Properties predicted by machine learning for known or invented materials (not first-principles results)

orthorhombic ScAlN$_{2}$ (010) [wurtzite (10-10)] with an orthorhombic PtF$_{4}$ (010) overlayer, fit 2 | ML-r2SCAN+rVV10 (remark: this method failed a lab check) | work of separation per unit area 3.1 J m⁻²
tetragonal SnO (001) with a tetragonal NbAs (001) overlayer | ML-r2SCAN+rVV10 (remark: this method failed a lab check) | work of separation per unit area 1.9 J m⁻²
monoclinic Bi$_{2}$Se$_{3}$O$_{10}$ (110) with a rhombohedral YOF (0001) overlayer | ML-r2SCAN+rVV10 (remark: this method failed a lab check) | work of separation per unit area 0.4 J m⁻²
cubic PbTiO$_{3}$ (100) with a rhombohedral CuAlO$_{2}$ (01$\bar{1}$2) overlayer | ML-r2SCAN+rVV10 (remark: this method failed a lab check) | work of separation per unit area 1.6 J m⁻²
Fm-3m CaSe(100) on Pnma Sr3SiO(010) | ML-r2SCAN+rVV10 (remark: this method failed a lab check) | work of separation per unit area 0.7 J m⁻²
Pm-3m SrTl(110) on I4/mmm Rb2CaH4(001) | ML-r2SCAN+rVV10 (remark: this method failed a lab check) | work of separation per unit area 0.4 J m⁻²
tetragonal CoPt (001) with an antifluorite Mg$_{2}$Si (111) overlayer | ML-r2SCAN+rVV10 (remark: this method failed a lab check) | work of separation per unit area 2.7 J m⁻²
tetragonal Sn (100) with a hexagonal Cr$_{2}$AlC (0001) overlayer, fit 4 | ML-r2SCAN+rVV10 (remark: this method failed a lab check) | work of separation per unit area 3.3 J m⁻²
fcc Cu (110) with a L21 Co$_{2}$FeAl (111) overlayer | ML-r2SCAN+rVV10 (remark: this method failed a lab check) | work of separation per unit area 4.1 J m⁻²
P63/mmc WSe2(0001) on I4/mmm Bi2O2Se(103) | ML-r2SCAN+rVV10 (remark: this method failed a lab check) | work of separation per unit area 0.4 J m⁻²
P41212 Ti5Si4(001) on Pnma ZrPtGe(001) | ML-r2SCAN+rVV10 (remark: this method failed a lab check) | work of separation per unit area 3.7 J m⁻²
monoclinic YTaO$_{4}$ (001) with an orthorhombic IrGe (001) overlayer | ML-r2SCAN+rVV10 (remark: this method failed a lab check) | work of separation per unit area 0.9 J m⁻²
fcc Au (111) with a cubic HoTl (110) overlayer, fit 2 | ML-r2SCAN+rVV10 (remark: this method failed a lab check) | work of separation per unit area 2.6 J m⁻²
ε-GaSe (0001) with a CsCl-type NdZn (110) overlayer, fit 2 | ML-r2SCAN+rVV10 (remark: this method failed a lab check) | work of separation per unit area 0.9 J m⁻²
cubic SrMg (100) with a rhombohedral KErTe$_{2}$ (10$\bar{1}$1) overlayer | ML-r2SCAN+rVV10 (remark: this method failed a lab check) | work of separation per unit area 0.8 J m⁻²
antiperovskite K$_{3}$OI (110) with a CsCl-type HoHg (110) overlayer | ML-r2SCAN+rVV10 (remark: this method failed a lab check) | work of separation per unit area 0.5 J m⁻²